The accepted ML-estimated highest optical phonon frequency of ZrBrTe is 259 cm⁻¹.

Near room temperature, the ML-estimated band-gap energy of Er6YKS5O12 is 2.64 eV.

Key facts about Fe5Y3Se12
• ML-estimated enthalpy of formation: -1.10 eV/atom

Slide 4: AgSn2 at a glance
ML-estimated thermal conductivity: 19.2 W/mK

TeI2: ML-estimated highest optical phonon frequency = 176 wavenumbers

Answer: the room-temperature ML-estimated bandgap of In1.93Mn0.07O3 is 3.4 electron volts.

ZnP / ML-estimated refractive index / 3.86

PdCs2Si2 is described by an ML-estimated energy gap of 1.5 eV.